Al2Te5 [I4/m, #87]
functional: ML-r2SCAN and r2SCAN+rVV10
high-frequency dielectric constant: 11.1

F4NiSr [Cmc21, #36]
functional: ML-r2SCAN
electronic part of the relative permittivity at the r²SCAN level: 2.42

RhTaO4 [Cmm2]
functional: ML-r2SCANh
high-frequency dielectric constant: 6.60

O6PdSrTe [Cmc21, #36]
functional: ML-r2SCAN
electronic part of the relative permittivity at the r²SCAN level: 4.84

AgS3ScSn [Cmc21, #36]
functional: ML-r2SCAN
electronic part of the relative permittivity at the r²SCAN level: 9.3

CdCl6SbTl [P312, #149]
functional: ML-r2SCAN
electronic part of the relative permittivity at the r²SCAN level: 3.63

Nb9VO25 [I-4]
functional: ML-r2SCAN+U
high-frequency dielectric constant: 5.25

ClFO2 [P212121, #19]
functional: ML-r2SCAN and r2SCAN+rVV10
high-frequency dielectric constant: 2.72

Tl2Ni3S4 [Fmmm]
functional: ML-HSE06
high-frequency dielectric constant: 8.8

CsNaMoO4 [Fmm2]
functional: ML-HSE06
high-frequency dielectric constant: 2.52

H4O5Te [P-1, #2]
functional: ML-r2SCAN
electronic part of the relative permittivity at the r²SCAN level: 2.96

AuCa2O6V [P21/c, #14]
functional: ML-HSE06
high-frequency dielectric constant: 5.25

Ag2In2S3Se [C2, #5]
functional: ML-r2SCAN and r2SCAN+rVV10
high-frequency dielectric constant: 6.92

BaO8P2Pt [C2/c, #15]
functional: ML-HSE06
high-frequency dielectric constant: 3.31

O17Pb12 [P1, #1]
functional: ML-HSE06
high-frequency dielectric constant: 5.63

LiMnO6Si2 [P-1, #2]
functional: ML-r2SCAN+U and PBEsol+U
high-frequency dielectric constant: 3.66

NaMg3UNO9 [R3]
functional: ML-HSE06
high-frequency dielectric constant: 3.26

Ba2YIn3O8 [C2/m]
functional: ML-r2SCAN+U and HSE06
high-frequency dielectric constant: 3.73

MoTaRuO6 [P42nm]
functional: ML-HSE06
high-frequency dielectric constant: 7.43

Tl2Zn3W2O12 [P-1]
functional: ML-r2SCAN+U and HSE06
high-frequency dielectric constant: 4.58

Cl2CsO2P [Pnma, #62]
functional: ML-r2SCAN
high-frequency dielectric constant: 2.34

Ba3Ca3Se18Sr8Te2 [P21212, #18]
functional: ML-HSE06
high-frequency dielectric constant: 6.01

Na2Se6Y2Zr [C2/m, #12]
functional: ML-r2SCAN+rVV10 and PBEsol+U
high-frequency dielectric constant: 6.74

Ge2CuO6 [C2/c]
functional: ML-HSE06
high-frequency dielectric constant: 3.66